Output of a DFT surrogate for materials that may not exist (not first-principles results).

At the ML-RPBE level, the hexagonal TlY₃N₂(10-10) surface (P6₃/mmc, #194) shows an energy of hydrogen adsorption with the revised Perdew–Burke–Ernzerhof (RPBE) functional of -0.57 eV. According to ML-RPBE, the orthorhombic MgSc₆MoN₈(010) surface (Cccm, #66) has a ΔE_ads(COOH) at the RPBE level of -0.58 eV. At the ML-RPBE level, the orthorhombic CaNi₅Ge₂(100) surface (Immm, #71) shows an energy of oxygen adsorption with the revised Perdew–Burke–Ernzerhof (RPBE) functional of -0.66 eV. According to an ML model of the study of adsorption in HSE06+D4 (starting from r²SCAN's structures), the (11-20) surface of Sr3Ir4Ga (R3) has a HSE06+D4 adsorption energy of hydrogen of -1.05 eV.